Machine-learning estimates for possibly hypothetical materials:

| crystal | theory | remark | barrier height for electrons going from La<sub>0.5</sub>Y<sub>0.5</sub>GaO<sub>3</sub> to KNbO<sub>3</sub> [eV] |
|---|---|---|---|
| La<sub>0.5</sub>Y<sub>0.5</sub>GaO<sub>3</sub>/KNbO<sub>3</sub> heterojunction (substrate: SrTiO<sub>3</sub>(001)) | an ML model of a dielectric-dependent hybrid + SOC | this method failed a lab check | -2.9 |